Task: estimate the ML-DFT-r2SCAN result for TiAuGaAl [Pmmm].
Answer: P-wave velocity V<sub>P</sub> 5.0 km/s

Task: estimate the ML-DFT-r2SCAN result for ScMgFeSi<sub>2</sub> [I-4m2].
Answer: P-wave velocity V<sub>P</sub> 7.0 km/s

Q: What does ML-DFT-r2SCAN give for Ca<sub>4</sub>ZnGa<sub>3</sub> [Pmm2]?
A: The P-wave velocity V<sub>P</sub> is 4.5 km/s.

Q: What does ML-DFT-r2SCAN give for NbNi<sub>2</sub> [I4<sub>1</sub>/amd]?
A: The P-wave velocity V<sub>P</sub> is 6.0 km/s.

Task: estimate the ML-DFT-r2SCAN result for LiTi<sub>3</sub>C<sub>2</sub>As<sub>2</sub> [P3m1].
Answer: P-wave velocity V<sub>P</sub> 6.4 km/s

Q: What does ML-DFT-r2SCAN give for Cs<sub>2</sub>LiAlH<sub>6</sub> [R-3m]?
A: The P-wave velocity V<sub>P</sub> is 3.8 km/s.

Task: estimate the ML-r²SCAN+rVV10 result for ZnInAlTe<sub>2</sub>Se<sub>2</sub> [P1].
Answer: P-wave velocity V<sub>P</sub> 3.6 km/s

Task: estimate the ML-r²SCAN+rVV10 result for HfW<sub>2</sub>SeS<sub>7</sub> [P2/m].
Answer: P-wave velocity V<sub>P</sub> 3.4 km/s

Task: estimate the ML-DFT-r2SCAN result for Sc<sub>3</sub>Te<sub>4</sub> [C2/m].
Answer: P-wave velocity V<sub>P</sub> 4.1 km/s

Task: estimate the ML-DFT-r2SCAN result for La<sub>6</sub>Ga<sub>15</sub>Cu<sub>4</sub>Si<sub>3</sub>Sn<sub>2</sub>Pd<sub>20</sub> [P-4m2].
Answer: P-wave velocity V<sub>P</sub> 4.4 km/s

Q: What does ML-r²SCAN+U give for BaSrFe<sub>2</sub>O<sub>5</sub> [P4/mmm]?
A: The P-wave velocity V<sub>P</sub> is 6.2 km/s.

Q: What does ML-DFT-r2SCAN give for FrMg<sub>2</sub>Sc<sub>2</sub>InS<sub>7</sub> [P1]?
A: The P-wave velocity V<sub>P</sub> is 4.5 km/s.

Q: What does ML-DFT-r2SCAN give for NbV<sub>3</sub>IrPd<sub>3</sub> [P-3]?
A: The P-wave velocity V<sub>P</sub> is 5.3 km/s.

Q: What does ML-DFT-r2SCAN give for Eu<sub>3</sub>(PO<sub>3</sub>)<sub>2</sub> [C2/c]?
A: The P-wave velocity V<sub>P</sub> is 4.2 km/s.

Q: What does ML-DFT-r2SCAN give for Mn<sub>16</sub>Ag<sub>3</sub>TeS<sub>4</sub> [Cm]?
A: The P-wave velocity V<sub>P</sub> is 4.2 km/s.

Q: What does ML-DFT-r2SCAN give for ZnPt5 [Cmmm]?
A: The P-wave velocity V<sub>P</sub> is 4.3 km/s.

Task: estimate the ML-DFT-r2SCAN result for RuAlB<sub>2</sub> [Amm2].
Answer: P-wave velocity V<sub>P</sub> 8.2 km/s

Task: estimate the ML-r²SCAN+rVV10 result for Sc8Si3SbTe4 [R-3m].
Answer: P-wave velocity V<sub>P</sub> 5.3 km/s

Task: estimate the ML-r²SCAN+rVV10 result for SrZnOS [Pbca].
Answer: P-wave velocity V<sub>P</sub> 5.0 km/s

Q: What does ML-DFT-r2SCAN give for V<sub>8</sub>FeMo<sub>4</sub>Pd<sub>3</sub> [R-3m]?
A: The P-wave velocity V<sub>P</sub> is 5.9 km/s.

Task: estimate the ML-r²SCAN+rVV10 result for YThGeAs [R3m].
Answer: P-wave velocity V<sub>P</sub> 4.5 km/s

Q: What does ML-r²SCAN+U give for La2CrNbO7 [Imma]?
A: The P-wave velocity V<sub>P</sub> is 7.0 km/s.

Q: What does ML-DFT-r2SCAN give for CuMg(MoO4)2 [P21/c]?
A: The P-wave velocity V<sub>P</sub> is 5.5 km/s.

Task: estimate the ML-DFT-r2SCAN result for MnRuSi [Ima2].
Answer: P-wave velocity V<sub>P</sub> 6.4 km/s